Machine-learning estimates, not calculations

[surrogate r²SCAN+rVV10] GaAs (110) deposited on LaSeF (10-10): interface separation energy = 0.39 J/m2
[surrogate r²SCAN+rVV10] ScB12 (100) deposited on K2O (111) (remark: this method failed a lab check: work of separation): interface separation energy = 0.75 J/m2
[surrogate r²SCAN+rVV10] P4/mmm TiAl(001) on R32 Ni3S2(10-11): interface separation energy = 4.11 J/m2
[surrogate r²SCAN+rVV10] NbAs (103) deposited on Ta (100): interface separation energy = 3.62 J/m2
[surrogate r²SCAN+rVV10] Ta2B (211) deposited on TaIrTe4 (001): interface separation energy = 1.42 J/m2
[surrogate r²SCAN+rVV10] P6/mmm VB2(10-12) on Cmcm SrSn(001): interface separation energy = 2.28 J/m2
[surrogate r²SCAN+rVV10] LaRu2 (111) deposited on YPt2 (111): interface separation energy = 3.67 J/m2
[surrogate r²SCAN+rVV10] Ni2Ge (101) deposited on YGa2 (10-11): interface separation energy = 2.64 J/m2
[surrogate r²SCAN+rVV10] Pn-3m SiC2N4(110) on Fm-3m CdF2(111): interface separation energy = 0.24 J/m2
[surrogate r²SCAN+rVV10] Cu2HgSiTe4 (103) deposited on Xe (110): interface separation energy = 0.18 J/m2
[surrogate r²SCAN+rVV10] Tc (10-10) deposited on Ru4Si3 (001): interface separation energy = 4.35 J/m2
[surrogate r²SCAN+rVV10] Nb(110) on Al-ended Ti2AlN(0001) (211 MAX structure) (remark: this method has passed no lab check, and failed one on pairs that react): work of interfacial separation per unit area = 3.74 J/m2
[surrogate r²SCAN+rVV10] NdMg2 (110) deposited on fcc Co (111): interface separation energy = 2.93 J/m2
[surrogate r²SCAN+rVV10] Ta2N (11-2-1) deposited on Ta (110): interface separation energy = 4.59 J/m2
[surrogate r²SCAN+rVV10] Ti (0001)/BaF2 (110) interface (remark: this method failed a lab check: a work of adhesion's change between two substrates): work of interfacial separation per unit area = 0.91 J/m2
[surrogate r²SCAN+rVV10] LiZn (111) deposited on Ca (111): interface separation energy = 1.04 J/m2